Estimated by a model fitted to DFT

With ML-predicted r²SCAN+rVV10, we obtain for InS(100) with a Co₃O₄(110) overlayer an ideal work of separation of 1 J/m^2. Calculations on Ti₃InN(100) with a Cu₃Au(100) overlayer with ML-predicted r²SCAN+rVV10 yield an ideal work of separation of 3.1 J/m^2. With ML-predicted r²SCAN+rVV10, we obtain for AlInAs₂(100) [zincblende (110)] with a MgAg(110) overlayer (remark: this method failed a lab check: work of separation) an ideal work of separation of 1.3 J/m^2. With ML-predicted r²SCAN+rVV10, we obtain for ScPt(110) with a LaCu₂(101̄1) overlayer an ideal work of separation of 2.2 J/m^2. With ML-predicted r²SCAN+rVV10, we obtain for Be(0001) on a Ta₂O₅(100) (B-type pentoxide structure) substrate (remark: this method failed a lab check: a work of adhesion's change between two substrates) an ideal work of separation of 0.8 J/m^2. Calculations on Pm-3m HfRu(111) on R-3m YOF(01-12) with ML-predicted r²SCAN+rVV10 (remark: this method failed a lab check: work of separation) yield an ideal work of separation of 1.6 J/m^2. Calculations on PtCoO₂(0001) with a ZrMo₂(100) overlayer with ML-predicted r²SCAN+rVV10 yield an ideal work of separation of 6.4 J/m^2. Calculations on Ba₃SiO₅(001) with a HfN(100) overlayer with ML-predicted r²SCAN+rVV10 (remark: this method failed a lab check: work of separation) yield an ideal work of separation of 1.3 J/m^2. Calculations on RbAlF₄(111) with an YbIn(100) overlayer with ML-predicted r²SCAN+rVV10 (remark: this method failed a lab check: work of separation) yield an ideal work of separation of 0.8 J/m^2. Calculations on Fm-3m Au(111) on Imm2 Cu2SnTe3(101) with ML-predicted r²SCAN+rVV10 yield an ideal work of separation of 1.3 J/m^2. Calculations on PrHg(110) with a LuS(100) overlayer with ML-predicted r²SCAN+rVV10 yield an ideal work of separation of 1.4 J/m^2. Calculations on Nb(110) with a RuB₂(110) overlayer with ML-predicted r²SCAN+rVV10 yield an ideal work of separation of 5 J/m^2. With ML-predicted r²SCAN+rVV10, we obtain for TaC(100) with a TaRu(101) overlayer an ideal work of separation of 3.4 J/m^2. With ML-predicted r²SCAN+rVV10, we obtain for Fddd TiGe2(010) on Immm CsS(010) (remark: this method failed a lab check: work of separation) an ideal work of separation of 0.8 J/m^2. With ML-predicted r²SCAN+rVV10, we obtain for Ba₄As₂O(001) with a FeNi₃(100) overlayer (remark: this method failed a lab check: work of separation) an ideal work of separation of 1.8 J/m^2. Calculations on HfIr₃(111) with a Ni₃Si(111) overlayer with ML-predicted r²SCAN+rVV10 yield an ideal work of separation of 4.6 J/m^2. Calculations on Ti₃Se₄(112̄0) with a Cu(110) overlayer with ML-predicted r²SCAN+rVV10 yield an ideal work of separation of 1.1 J/m^2. Calculations on In₂S₃(001) with a ScPd₃(100) overlayer with ML-predicted r²SCAN+rVV10 (remark: this method failed a lab check: work of separation) yield an ideal work of separation of 1.8 J/m^2. Calculations on Ir(111) with a TaRu(101) overlayer with ML-predicted r²SCAN+rVV10 yield an ideal work of separation of 6.2 J/m^2. Calculations on Li₃Sb(111) with a MgAg(111) overlayer with ML-predicted r²SCAN+rVV10 (remark: this method failed a lab check: work of separation) yield an ideal work of separation of 1.3 J/m^2. Calculations on Pm-3m Sc3InN(110) on C2/m Hf2Te(001) with ML-predicted r²SCAN+rVV10 yield an ideal work of separation of 1.4 J/m^2. With ML-predicted r²SCAN+rVV10, we obtain for SrGa₄(103) with a TaB₂(101̄1) overlayer an ideal work of separation of 1.7 J/m^2. Calculations on rhombohedral GeTe(112̄0) with a Cu₂CdGeTe₄(103) overlayer with ML-predicted r²SCAN+rVV10 yield an ideal work of separation of 0.4 J/m^2. Calculations on P6422 TaSi2(0001) on Fm-3m ThN(111) with ML-predicted r²SCAN+rVV10 yield an ideal work of separation of 3.4 J/m^2.